Ta3B4 on GaN(0001) by ML-r2SCAN with HSE06 band edges (remark: this method failed a lab check) -> electron injection barrier 1.34 eV
Ru2B3/silicon(001) metal-semiconductor junction, with H segregated at the interface by ML-r2SCAN with HSE06 band edges (remark: this method failed a lab check) -> electron injection barrier 0.53 eV